ML-r2SCAN+rVV10 gives C$_8$H$_{10}$As$_2$OSe (P-1) a bulk modulus B$_0$ of 11 GPa. ML-r²SCAN gives Sr$_2$In$_3$CuAg$_4$Pt$_7$ (P-3m1) a bulk modulus B$_0$ of 110 GPa. ML-r²SCAN predicts that V$_5$Ni$_{18}$Pd$_4$Pt$_9$ (I4/mmm) has a bulk modulus B$_0$ of 227 GPa. ML-r2SCAN+rVV10 gives RbCu$_6$Cl$_{12}$ (R-3) a bulk modulus B$_0$ of 26 GPa. ML-r2SCAN+U gives SrCaMg$_4$O$_7$ (P2) a bulk modulus B$_0$ of 120 GPa. ML-r²SCAN gives TiRuSi4 (F222) a bulk modulus B$_0$ of 180 GPa. ML-r²SCAN gives Y$_2$OsC$_2$ (Pnma) a bulk modulus B$_0$ of 132 GPa. ML-r²SCAN predicts that HfZr$_2$Pt$_4$Sn$_4$ (I-42m) has a bulk modulus B$_0$ of 134 GPa.